These calculated values have been blurred a little, so none is exact

Compound, Space group, Case, Method, Remark, Result
alpha-GaN, -, "nearest-neighbor pair of an extra, interstitial F atom and a Zn atom occupying a Ga site", approximate HSE06, Zn_Ga–F_i can rearrange into a lower defect; F_i can rearrange into a lower defect, fixed-charge binding energy for Zn_Ga(-1) + F_i(0) → Zn_Ga–F_i(-1) 0.65 eV
c-Si, -, As on Si's site next to As on Si's site, approximate HSE06, -, binding energy (positive if they attract) (As_Si(+1) + As_Si(+1) + 2 e⁻ → As_Si–As_Si(0)) 0.23 eV
polar orthorhombic HfO2, -, Sn in interstitial configuration in charge state +4, approximate r2SCAN, "r2SCAN's barrier changed by +0.41 eV from the smaller supercell to the larger, so it may not be converged in the cell's size", kinetic barrier to long-range diffusion (along [0 0 1]) 2.32 eV
β-Ga2O3, C2/m, substitutional Ti on the Ga site as a nearest neighbour of the O interstitial, approximate HSE06, -, ε(+1/-1) measured down from the conduction band edge 2.14 eV
α-Al2O3, -, Ga_Al-Si_Al complex, approximate HSE06, -, binding energy (positive if they attract) (Ga_Al(0) + Si_Al(+1) → Ga_Al–Si_Al(+1)) 0.02 eV
4H-SiC, -, complex of Si substituting for C and substitutional P on the C site at nearest-neighbour separation, approximate HSE06, -, binding energy (positive if they attract) (between neutral defects) 0.49 eV
monoclinic ZrO2, P21/c, Sr substituting for Zr beside Mg at a Zr site, approximate HSE06, -, "complex binding energy, Mg_Zr(-2) + Sr_Zr(-2) → Mg_Zr–Sr_Zr(-4) -0.72 eV"
"Hf0.5Zr0.5O2 in hafnia's polar orthorhombic form, with Hf and Zr in alternate (001) planes", -, 1NN complex of substitutional Y on the Hf site with Sc substituting for Hf, approximate HSE06, -, energy of the 0/-2 transition above the valence band top 0.91 eV
alpha-quartz SiO2, P3221, single O interstitial paired with the Sn_Si substitutional defect at nearest-neighbour distance, approximate HSE06, the host may rearrange around Sn_Si–O_i(-1), E(-1/-2) − E_VBM 4.45 eV
bixbyite Y2O3, -, N_O-V_O complex, approximate HSE06, N_O–v_O(+5) may not be converged, binding energy (positive if they attract) (N_O(+3) + v_O(+2) → N_O–v_O(+5)) -1.23 eV
germanium, -, nearest-neighbor pair of tin in place of one germanium atom and nitrogen replacing a germanium atom, approximate HSE06, -, binding energy (positive if they attract) (N_Ge(-1) + Sn_Ge(0) → N_Ge–Sn_Ge(-1)) 0.55 eV
β-Si3N4, -, nearest-neighbor pair of a V_N vacancy and O on the N site, approximate HSE06, -, binding energy for O_N(+1) + v_N(-1) → O_N–v_N(0) 1.44 eV